Neural-network predictions for materials that may not exist (not simulated directly):

ML-DD-RSH-CAM gives Al on Ag's site in AgCdInS3 [I-42d] (remark: further charges may be stable) a transition level above valence band (0/-1) of 2.52 eV. ML-DD-RSH-CAM gives substitutional carbon on the phosphorus site in orthorhombic silicon phosphide (SiP) [Cmc21] (remark: further charges may be stable) a transition level above valence band (0/-1) of 0.79 eV. ML-HSE06 predicts that interstitial antimony in monoclinic ordered Sr3ScAl3Sb1.5As4.5 [P2/c] (remark: further charges may be stable) has a transition level above valence band (0/-1) of 0.51 eV. ML-r²SCAN with HSE06 band edges predicts that substitutional iron on the silicon site in orthorhombic Ba4MgSi2N6 [Fddd] (remark: further charges may be stable) has a transition level above valence band (0/-1) of 1.62 eV. ML-DD-RSH-CAM gives substitutional nitrogen on the sulfur site in tetragonal CuInPS4 [I-4] (remark: further charges may be stable) a transition level above valence band (0/-1) of 1.71 eV. ML-HSE06 predicts that substitutional chlorine on the oxygen site in tetragonal yttrium niobate (YNbO4) [I41/a] (remark: further charges may be stable) has a transition level above valence band (0/-1) of 4.62 eV. ML-HSE06 predicts that a vacancy on the hydrogen sublattice in monoclinic Ba(BrO3)2·H2O [C2/c] (remark: further charges may be stable) has a transition level above valence band (0/-1) of 2.50 eV. ML-HSE06 gives substitutional nitrogen on the sulfur site in monoclinic Ag2MgSiSe3S [Cm] (remark: further charges may be stable) a transition level above valence band (0/-1) of 0.24 eV.